TlAl2O4 [P21/m], (100) surface by ML-RPBE → H adsorption energy (RPBE) -0.97 eV
IrCo$_7$ [Fm$\bar{3}$m], (111) facet by ML-RPBE → O adsorption energy (RPBE) 0.04 eV
K$_7$Mo$_{12}$S$_{16}$ [P1], (001) facet by ML-r2SCAN meta-GGA → E$_{ad}$ of H using r²SCAN 0.06 eV
Mg$_2$Pt$_4$InAl [P1], (010) facet by ML-r2SCAN meta-GGA → E$_{ad}$ of N using r²SCAN 0.90 eV
Ni3Ir2Zn4GeSb [P3m1], (0001) surface by ML-BEEF-vdW, on RPBE's structures → BEEF-vdW chlorine adsorption energy E$_{ads}$ -0.55 eV
Y16Ga21Bi3RuRh7 [Cmmm], (221) surface by ML-RPBE → DFT-RPBE CO adsorption energy -1.78 eV
Ba$_2$Pd$_5$Sn$_4$ [Fmmm], (011) facet by ML-r2SCAN meta-GGA → E$_{ad}$ of O using r²SCAN -0.37 eV
Cu$_4$Sn$_3$Si [P2$_1$/m], (001) facet by ML-r2SCAN meta-GGA → adsorption energy of H$_2$O calculated with the r²SCAN functional -0.28 eV
TaCo$_6$Zn [Fm$\bar{3}$m], (331) facet by an ML model of the study of adsorption in HSE06 (starting from r²SCAN's structures) → adsorption energy E$_{ads}$ of NH$_3$ calculated with the HSE06 hybrid functional -1.14 eV
Ba4Bi3 [I-43d], (100) surface by an ML model of the study of adsorption in HSE06+D4 (starting from r²SCAN's structures) → adsorption energy ΔE_S calculated with HSE06+D4 -1.48 eV
NaCl-type scandium monoxide, (110) facet by ML-r2SCAN meta-GGA → E$_{ad}$ of H using r²SCAN -1.00 eV
hexagonal CePd6Ge4 (cerium palladium germanide) [P-6m2], (21-30) slab by ML-RPBE → C adsorption energy (RPBE) 2.88 eV
Be$_3$Nb$_4$N$_2$ [P4/mmm], (111) facet by an ML model of the study of adsorption in HSE06+D4 (starting from r²SCAN's structures) → adsorption energy ΔE_H calculated with HSE06+D4 -1.31 eV
Sc$_2$Sb [P4/nmm], (001) facet by ML-RPBE → N adsorption energy (RPBE) -0.29 eV
U$_4$Zn$_7$Ag$_6$Ru$_{12}$C$_2$ [Ibam], (211) facet by ML-r2SCAN meta-GGA → adsorption energy of OH calculated with the r²SCAN functional -1.52 eV
BeAsSe3 [C2/m], (20-1) surface by ML-RPBE → O adsorption energy (RPBE) 1.50 eV
NbNi3Pt3 [P63/m], (10-10) surface by ML-RPBE → H adsorption energy (RPBE) -0.50 eV
Pr5GeSi2 [I4/mcm], (001) surface by ML-r2SCAN meta-GGA → adsorption energy of HCOO calculated with the r²SCAN functional -3.88 eV
Pd$_3$AsSe$_5$ [P2$_1$2$_1$2$_1$], (100) facet by ML-RPBE → O adsorption energy (RPBE) 1.69 eV
CuSc$_5$Te$_4$ [I4/mmm], (001) facet by an ML model of the study of adsorption in HSE06+D4 (starting from r²SCAN+rVV10's structures) → CO adsorption energy (HSE06+D4) -1.06 eV
AgSb$_4$ [P2$_1$/c], (011) facet by ML-r2SCAN meta-GGA → E$_{ad}$ of N using r²SCAN 1.49 eV
AgPdSe$_2$ [R3m], (10$\bar{1}$4) facet by ML-RPBE → H adsorption energy (RPBE) 0.08 eV
Zr$_5$Os$_2$B$_8$ [Immm], (011) facet by ML-RPBE → Cl adsorption energy (RPBE) -2.20 eV
Pd5Ag2Sn [I4/mmm], (301) surface by ML-r2SCAN meta-GGA → E$_{ad}$ of H using r²SCAN -0.60 eV